Crystal & Symmetry & Method & Formation energy from the elements [eV/atom] \\
\hline
SrSn & Cmcm & ML-revTPSS & -0.72 \\
orthorhombic Mg$_{5}$Zn$_{2}$S$_{7}$ & Cmc2$_{1}$, orthorhombic & ML-HSE06 & -1.40 \\
tetragonal BaPdC$_{2}$ & P4$_{1}$, tetragonal & ML-r2SCAN & -0.22 \\
orthorhombic CsCdAmTe$_{3}$ & Cmcm, orthorhombic & ML-r2SCAN+rVV10 & -1.16 \\
tetragonal Ba$_{5}$Y$_{3}$Cu$_{3}$TeSe$_{14}$ & I$\bar{4}$m2, tetragonal & ML-r2SCAN+rVV10 & -1.62 \\
monoclinic Sc$_{13}$Cu$_{5}$Re$_{15}$AgW$_{3}$ & Pm, monoclinic & ML-r2SCAN & -0.28 \\
orthorhombic La$_{2}$Pa$_{4}$Zn$_{12}$Co$_{2}$AgGe$_{9}$ & Cmmm, orthorhombic & ML-r2SCAN & -0.42 \\
trigonal Li$_{16}$B$_{3}$AsPd$_{3}$Rh$_{9}$ & P3m1, trigonal & ML-BEEF-vdW & -0.33 \\
orthorhombic LiBr & Cmcm, orthorhombic & ML-r2SCAN+rVV10 & -1.71 \\
rhombohedral PrMn$_{7}$O$_{12}$ & - & ML-r2SCAN+U & -2.26 \\
orthorhombic Ba$_{2}$SrBeO$_{4}$ & Pccn, orthorhombic & ML-r2SCAN+rVV10 & -2.92 \\
tetragonal LaCu$_{2}$Sb$_{2}$ & P4/nmm, tetragonal & ML-r2SCAN & -0.59 \\
cubic Sr$_{2}$MoZrO$_{6}$ & Fm$\bar{3}$m, cubic & ML-r2SCAN+U & -3.13 \\
monoclinic ScTl$_{5}$Ga$_{3}$B$_{4}$O$_{4}$ & P2/m, monoclinic & ML-r2SCAN & -1.13 \\
triclinic Sr$_{8}$CoRh$_{15}$O$_{32}$ & P$\bar{1}$, triclinic & ML-HSE06 & -1.56 \\
monoclinic Na$_{4}$Li$_{2}$GaCl$_{9}$ & P2$_{1}$, monoclinic & ML-r2SCAN+rVV10 & -1.93 \\